Machine-learning estimates for materials that may not exist (not calculations):

At the ML-HSE06 level, CaPtO3 (space group P63/mmc) shows a predicted band gap of 3.14 eV. At the ML-HSE06 level, tetragonal CaTlKCl$_{4}$ (space group I4mm) shows a predicted band gap of 5.37 eV. At the ML-r2SCAN+rVV10 level, trigonal PtCdCl$_{6}$ (space group P$\bar{3}$1c) shows a hole mass of 4.1 m_e. At the ML model of a learned potential level, a-Al$_{19.4}$Si$_{17.8}$Y$_{3.2}$O$_{39.9}$N$_{19.7}$ shows a density of 3.06 g/cm³. According to ML-r2SCAN, a (120) slab of tetragonal Be$_{16}$ZrGe$_{15}$As$_{32}$ (space group P$\bar{4}$) has a surface energy of 0.97 J/m2. According to ML-r2SCAN, a (111) slab of orthorhombic Cu$_{3}$CoY$_{4}$ (space group Pmm2) has a surface energy of 1.15 J/m2. At the ML-r2SCAN level, hexagonal TiHfB$_{4}$ (space group P6/mmm) shows a plasma frequency of 4.28 eV. At the ML-r2SCAN with HSE06 band edges level, MoB on ZnO(0001) (remark: this method failed a lab check) shows an electron barrier of -0.31 eV. At the ML-r2SCAN level, tetragonal Zn$_{7}$Ir$_{2}$Ba (space group I4/mmm) shows a resistivity at 300 K of 25.4 μΩ cm. According to ML-r2SCAN, the (10-17) surface of HfW2Mn9 (space group R-3m) has a work function of 4.08 eV. According to ML-r2SCAN, the amorphous SiO$_{2}$/HfO$_{2}$ interface with 3.6×10¹⁴ actinium atoms per cm² added as an oxide layer (remark: a learned potential made the glass; this method failed a lab check; the HfO2 is largely crystalline) has a threshold shift of -0.599 V. According to ML-HSE06, Cu2ReCl6 (space group P21/c) has a predicted band gap of 2.28 eV. According to ML-r2SCAN+rVV10, orthorhombic Mg$_{5}$Ca$_{4}$Sr$_{6}$Br$_{30}$ (space group F222) has an electron effective mass of 0.38 m_e. At the ML-r2SCAN with hybrid band edges level, amorphous Ba0.7Si0.3O0.95N0.24 on GaAs (remark: a learned potential made the glass; this method failed a lab check) shows an electron barrier of 1.29 eV. According to ML-r2SCAN+rVV10, I41/amd ZrSiO4(100) on Fm-3m Ac(111) (remark: this method failed a lab check) has a work of separation of 1.72 J/m². At the ML-DD-r2SCANH with spin-orbit coupling level, triclinic WCeN$_{2}$ (space group P$\bar{1}$) shows a predicted band gap of 0.32 eV.